A machine-learned model estimated all of the following values to approximate the stated functional; they are not calculations or measurements. Some random noise has been added.

The interface segregation energy (lowest-energy interface site minus semiconductor bulk site) that surrogate r²SCAN assigns to S occupying one Ge site at the interface that Ge(111) forms with Zr3Si2 (remark: an idealized interface) is about -4.0 eV.
Note on Li on Si(100) with substitutional B on the Si site at the interface (remark: an idealized interface): segregation energy (negative when the best interface site is more stable than a site inside the semiconductor) with surrogate r²SCAN is -1.19 eV.
The surrogate r²SCAN dopant segregation energy (positive if the dopant prefers the semiconductor interior to every interface site) for an interstitial Zr atom at the interface of Eu (bcc) on Si(100) (remark: an idealized interface) is -3.5 eV.
Property: solute segregation energy (energy with the dopant at its preferred interface site less that with it in the semiconductor); system: interstitial Fe at the buried interface of amorphous SrO-covered SiGe(100) (remark: an idealized interface; a learned potential made the glass); surrogate r²SCAN value: -0.32 eV.
Property: segregation energy per dopant atom; system: substitutional Ga at the plane of contact between amorphous Ho2Si2O7 and Si(100) (remark: an idealized interface; a learned potential made the glass); surrogate r²SCAN value: about 0.1 eV.
Going by surrogate r²SCAN, the interface segregation energy for a single Li interstitial located at the Si(111)/RhGa boundary (remark: an idealized interface) should be about -1.2 eV.
The surrogate r²SCAN value of the interfacial segregation energy (energy at the preferred interface site, taking the semiconductor interior as zero) for Al on the Si sublattice at the interface between ZrGa (relaxed from COD 1522708) and Si(110) (remark: an idealized interface) is -1.9 eV.
For the best-site segregation energy of the Cr interstitial at the interface between amorphous Sc0.8Y0.2O1.5 and Si(100) (remark: an idealized interface; a learned potential made the glass), surrogate r²SCAN yields about 0.3 eV.
For a system consisting of Sn at a site normally held by Si at the boundary between Si(110) and a film of Sr (remark: an idealized interface), the surrogate r²SCAN dopant segregation energy (best interface site relative to the semiconductor interior, negative if the interface is preferred) is about -1.0 eV.
For a substitutional Be atom at an interface site in the Cu3Se2/Si(100) stack (remark: an idealized interface), the surrogate r²SCAN segregation energy (minimum dopant energy over interface sites minus its energy within the semiconductor) is about -1.4 eV.
Density functional theory with surrogate r²SCAN puts the interfacial segregation energy (energy at the preferred interface site, taking the semiconductor interior as zero) for Co at an interstitial site at an interface site in the TiB/Si(110) stack (remark: an idealized interface) at about -2.4 eV.
